# Machine-learning estimates for possibly hypothetical materials (not simulated directly)

Calculations on the Si(110)/V3Pt interface with ML-DFT-r2SCAN yield an interface energy of 0.44 J/m².

Calculations on ScCuBaTeSe2 [Cmcm, orthorhombic] with ML-r2SCAN+rVV10 yield a mean electron mass of 0.75 electron masses.